{"formula": "Cu host with In solute at T = 450 K", "xc": "ML-r2SCAN", "ΔG_seg (bulk → GB) [eV]": -0.57}
{"formula": "non-crystalline Si11.8P10.5Ge7.3B2.2O68.1", "xc": "ML-r2SCAN+rVV10", "remark": "a learned potential made the glass", "formation energy [eV atom⁻¹]": -2.41}
{"formula": "LiLaNi2Ge2", "sg": "P-3m1, trigonal", "xc": "ML-r2SCAN+rVV10", "enthalpy of formation [eV atom⁻¹]": -0.62}
{"formula": "film of Tl3Cu on a-Al2O3", "xc": "ML-r2SCAN", "remark": "a learned potential made the glass; this method failed a lab check", "effective work function [eV]": 3.79}
{"formula": "SnTe (100) covered by Ni (100)", "xc": "ML-r2SCAN+rVV10", "remark": "this method failed a lab check", "work of separation per unit area [J m⁻²]": 2.38}
{"formula": "NaTa0.25Nb0.75O3/BiAl0.25Y0.75O3 on PbSnO3(001)", "xc": "an ML model of a dielectric-dependent hybrid + spin-orbit coupling", "remark": "this method failed a lab check", "conduction band discontinuity ΔEc (positive if higher in BiAl0.25Y0.75O3) [eV]": 1.05}
{"formula": "film of GaMn on a-SiO2", "xc": "ML-r2SCAN", "remark": "a learned potential made the glass", "ideal work of separation with unrelaxed surfaces [J m⁻²]": 0.09}
{"formula": "Si6H8Cl6O4", "sg": "P-1", "xc": "ML-r2SCAN+rVV10", "average electron effective mass [mₑ]": 1.91}
{"formula": "BaSr3As2O", "sg": "R-3m", "xc": "ML-HSE06", "high-frequency dielectric constant ε∞": 6.59}
{"formula": "crystalline Cd3V on amorphous ZrO2 with 4.5 O/nm² between them", "xc": "ML-r2SCAN", "remark": "a learned potential made the glass; this method failed a lab check", "effective work function [eV]": 4.35}
{"formula": "Sc2Ti3Co2", "sg": "C2/m, monoclinic", "xc": "ML-r2SCAN", "Drude plasma frequency [eV]": 2.12}
{"formula": "Ti4V3Mn5", "sg": "Amm2, orthorhombic", "xc": "ML-r2SCAN", "enthalpy of formation [eV atom⁻¹]": -0.11}
{"formula": "Rb2TlGaSiGeO8", "sg": "Cm, monoclinic", "xc": "ML-HSE06", "predicted energy gap [eV]": 3.61}
{"formula": "a-Pr0.7Dy0.3O1.5 on top of 4H-SiC", "xc": "ML-r2SCAN with hybrid band edges", "remark": "a learned potential made the glass; this method failed a lab check; 4f levels left out", "conduction-band offset ΔEc (Pr0.7Dy0.3O1.5 minus 4H-SiC) [eV]": -0.23}
{"formula": "FrMoAsO4·6H2O", "sg": "Imm2", "xc": "ML-r2SCAN+U", "average electron effective mass [mₑ]": 8.5}
{"formula": "LaTa2Cu9", "sg": "R-3m", "xc": "ML-r2SCAN", "shear modulus [GPa]": 56}
{"formula": "non-crystalline YSbTe (atomic ratio Y:Sb:Te = 9:25:66)", "xc": "ML-r2SCAN+rVV10", "remark": "a learned potential made the glass", "density ρ [g cm⁻³]": 5.73}
{"formula": "P63/mmc Ru(0001) on Fd-3m C(111), fit 3", "xc": "ML-r2SCAN+rVV10 with HSE06 band edges", "remark": "this method failed a lab check", "Schottky barrier Φn [eV]": 4.47}
{"formula": "(100) HfTa3Zn2 surface", "sg": "Fmm2, orthorhombic", "xc": "ML-r2SCAN", "work function Φ [eV]": 4.34}
{"formula": "non-crystalline Ti22.3Hf11O66.7", "xc": "ML-r2SCAN+rVV10", "remark": "a learned potential made the glass", "density ρ [g cm⁻³]": 5.89}
{"formula": "ZrNi3 on top of In2AsP (001)", "xc": "ML-r2SCAN with HSE06 band edges", "remark": "this method failed a lab check", "Schottky barrier Φn [eV]": -0.08}
{"formula": "NiSb2 on top of AlAs (001)", "xc": "ML-r2SCAN with HSE06 band edges", "remark": "this method failed a lab check", "Schottky barrier Φn [eV]": 1.03}
{"formula": "(102) Ba2CdS3 surface", "sg": "Pnma, orthorhombic", "case": "from the bulk band edges", "xc": "ML-HSE06", "E_vac − E_VBM [eV]": 4.88}
{"formula": "(110) Rb2Lu2Ti3O10 surface", "sg": "C2/c, monoclinic", "xc": "ML-r2SCAN+U+rVV10", "E_vac − E_VBM [eV]": 5.16}